Estimated by a model fitted to DFT

{"formula": "zinc-blende ZnS", "sg": "F-43m", "case": "Cl-on-S substitution immediately neighbouring Ta substituting for Zn", "xc": "surrogate HSE06", "binding energy of the pair in charge state +1 [eV]": 0.29}
{"formula": "zinc-blende InP", "sg": "F-43m", "case": "nearest-neighbour pair of substitutional As on the In site and the Se-on-P substitution", "xc": "ML-estimated HSE06", "binding energy (positive if they attract) (between neutral defects) [eV]": 0.59}
{"formula": "tetragonal SrTiO3", "case": "La on Sr's site next to P on O's site", "xc": "ML-HSE06", "pair binding energy for a Fermi level at mid-gap [eV]": -0.13}
{"formula": "SiGe, ordered as zinc blende (the real alloy is random)", "case": "empty Si lattice site as a nearest neighbour of one Zn atom in place of a host Ge atom", "xc": "ML-HSE06", "reaction energy gain for Zn_Ge(-2) + v_Si(+1) → Zn_Ge–v_Si(-1) [eV]": 1.32}